# Machine-learning estimates for materials that may not exist

With ML-r²SCAN+rVV10, we obtain for amorphous GeAsSeS (atomic ratio Ge:As:Se:S = 25:32:36:7) (remark: a learned potential made the glass) a formation energy of -0.07 eV/atom.
With ML-r²SCAN, we obtain for a neutral Y vacancy in YN2 in I4/mmm (Y-rich) a defect formation energy of 5.59 eV.
Calculations on orthorhombic GeMoWO₆ in I222, No. 23 with ML-r²SCAN yield an estimated band gap of 0.08 eV.
Calculations on the Sn₀.₀₃₁₂₅Si₀.₉₆₈₇₅/Ge₀.₈₁₂₅Si₀.₁₈₇₅ heterojunction, (001) orientation, at the in-plane lattice constant of Si₀.₇₅Ge₀.₂₅ with ML-HSE06 with spin–orbit coupling (remark: this method failed a lab check) yield an electron barrier from the first layer into the second of 0.39 eV.
With ML-r²SCAN, we obtain for amorphous Si₂₂.₆Sr₁₀.₉Y₅.₅O₅₄.₃N₆.₇ (remark: a learned potential made the glass) a formation energy of -2.97 eV/atom.
Calculations on a vacant O site in orthorhombic Si₁₉H₂₀O in Cmc2₁, No. 36 with ML-HSE (remark: further charges may be stable) yield a transition level above valence band (0/-1) of 2.93 eV.
With ML-r²SCANh, we obtain for monoclinic Na₃Li₂Cu₃Hf₄O₁₂ in Cc, No. 9 (remark: without LO-TO splitting) a top optical phonon of 788 cm-1.
Calculations on In incorporated on the Sn sublattice in monoclinic ordered ZnSnAs₀.₅P₁.₅ in C2, No. 5 with ML-r²SCAN with HSE06 band edges (remark: further charges may be stable) yield a transition level above valence band (0/-1) of 0.00 eV.